According to ML-r2SCAN+rVV10, a-Sn0.34Zn0.33W0.17Al0.16O1.76 (remark: a learned potential made the glass) has an elastic modulus of 100 GPa.
At the ML-r2SCAN+rVV10 level, a-Zn0.6W0.3Ge0.1O1.7 (remark: a learned potential made the glass) shows an elastic modulus of 60 GPa.
At the ML-r2SCAN+rVV10 level, a-Sn0.4Ge0.28Al0.2Ga0.12O1.84 (remark: a learned potential made the glass) shows an elastic modulus of 115 GPa.
At the ML-r2SCAN+rVV10 level, a-HfLaOxNy (Hf:La = 62:38, O:N = 48:52) (remark: a learned potential made the glass) shows an elastic modulus of 113 GPa.
According to ML-r2SCAN+rVV10, amorphous Si88Cr12 oxide (remark: a learned potential made the glass) has an elastic modulus of 65 GPa.
At the ML-r2SCAN+rVV10 level, a-Ti0.45Hf0.43Ge0.12O2 (remark: a learned potential made the glass) shows an elastic modulus of 125 GPa.
At the ML-r2SCAN+rVV10 level, a-Si0.39Ga0.28Sn0.18Zn0.15O1.71 (remark: a learned potential made the glass) shows an elastic modulus of 85 GPa.
According to ML-r2SCAN+rVV10, amorphous Ge7Se89Te4 (remark: a learned potential made the glass) has an elastic modulus of 12.1 GPa.
At the ML-r2SCAN+rVV10 level, amorphous B43Hf35Ag22 oxide (remark: a learned potential made the glass) shows an elastic modulus of 81 GPa.
At the ML-r2SCAN+rVV10 level, a-Zr0.88Ba0.12O1.88 (remark: a learned potential made the glass) shows an elastic modulus of 118 GPa.
According to ML-r2SCAN+rVV10, a-Al0.65Ge0.27P0.08O1.715 (remark: a learned potential made the glass) has an elastic modulus of 119 GPa.
According to ML-r2SCAN+rVV10, amorphous La78Y22 oxynitride with 10% N (remark: a learned potential made the glass) has an elastic modulus of 78 GPa.
At the ML-r2SCAN level, a-Fe0.36Zr0.16B0.27P0.21 (remark: a learned potential made the glass; the modulus is about 15% above a fully relaxed glass's) shows an elastic modulus of 171 GPa.
At the ML-r2SCAN+rVV10 level, a-Sn0.48In0.41Al0.11O1.74 (remark: a learned potential made the glass) shows an elastic modulus of 122 GPa.
At the ML-r2SCAN+rVV10 level, amorphous Al67La33 oxynitride with 14% N (remark: a learned potential made the glass) shows an elastic modulus of 111 GPa.
According to ML-r2SCAN, amorphous Ca53P31Si16 (remark: a learned potential made the glass; the modulus is about 15% above a fully relaxed glass's) has an elastic modulus of 45.5 GPa.
At the ML-r2SCAN+rVV10 level, a-K0.46Si0.37Na0.13B0.04O1.095 (remark: a learned potential made the glass) shows an elastic modulus of 33.4 GPa.
At the ML-r2SCAN+rVV10 level, a-Ge0.09Te0.47Se0.44 (remark: a learned potential made the glass) shows an elastic modulus of 16.7 GPa.
At the ML-r2SCAN+rVV10 level, amorphous Al63Ca21Ga16 oxide (remark: a learned potential made the glass) shows an elastic modulus of 112 GPa.
At the ML-r2SCAN level, Co0.76Ni0.12Y0.09W0.03 metallic glass (remark: a learned potential made the glass; the modulus is about 15% above a fully relaxed glass's) shows an elastic modulus of 129 GPa.
At the ML-r2SCAN+rVV10 level, a-Zn0.81Ga0.09Al0.1O1.095 (remark: a learned potential made the glass) shows an elastic modulus of 92 GPa.
At the ML-r2SCAN+rVV10 level, a-Ag0.21Ge0.14Sb0.14Te0.51 (remark: a learned potential made the glass) shows an elastic modulus of 30.1 GPa.
At the ML-r2SCAN+rVV10 level, a-Al0.5Ba0.25Sr0.25O1.25 (remark: a learned potential made the glass) shows an elastic modulus of 67 GPa.
According to ML-r2SCAN+rVV10, amorphous Ge7Si5Te88 (remark: a learned potential made the glass) has an elastic modulus of 18.6 GPa.